# Predictions of a model fitted to DFT for known or invented materials

According to ML-PBEsol, Zr2TiBeGe3B2 [P-62m] has a shear modulus of 110 GPa. At the ML-r2SCAN+rVV10 level, NiThS₂ [P2₁/c] shows a shear modulus of 45 GPa. According to ML-r2SCAN, Ir6InAs [Fm-3m] has a shear modulus of 116 GPa. At the ML-r2SCAN level, Gd₈Lu₇ScO₂₄ [P1̄] shows a shear modulus of 76 GPa. According to ML-r2SCAN+rVV10, Sr16Zr9Zn43Rh [I-42d] has a shear modulus of 29 GPa. According to ML-r2SCAN+U, Al₂GaFeCu₂O₈ [R3] has a shear modulus of 86 GPa. According to ML-r2SCAN, HfZrZn₄ [F4̄3m] has a shear modulus of 71 GPa. At the ML-r2SCAN level, Hg₄CdSe₅ [I4̄] shows a shear modulus of 14 GPa. According to ML-r2SCAN, Sr₃La₁₂Mg₁₅Al₄Fe₂ [P6̄m2] has a shear modulus of 20 GPa. According to ML-r2SCAN+rVV10, Sr₂RhSn [R3m] has a shear modulus of 8 GPa. According to ML-r2SCAN, RbNi₃Ga₂ [P6/mmm] has a shear modulus of 40 GPa. According to ML-r2SCAN, NaCuS2 [C2/m] has a shear modulus of 18 GPa.